# Surrogate-model predictions for materials that may not exist (not calculations)

an ML model of a dielectric-dependent hybrid with spin–orbit coupling run on junction between Ba0.5Pb0.5Hf0.5Ti0.5O3 and potassium niobate, (001) orientation, at the in-plane lattice constant of BaSnO3 (remark: this method failed a lab check) finished: VBO (Ba0.5Pb0.5Hf0.5Ti0.5O3 relative to KNbO3) = 0.21 eV
ML-HSE06 with spin–orbit coupling run on junction between In0.3125Al0.3125Ga0.375As0.625Sb0.375 and In0.1875Al0.8125As0.4375Sb0.5625, (001) orientation, at the in-plane lattice constant of GaP (remark: this method failed a lab check) finished: CBO (In0.1875Al0.8125As0.4375Sb0.5625 relative to In0.3125Al0.3125Ga0.375As0.625Sb0.375) = -0.19 eV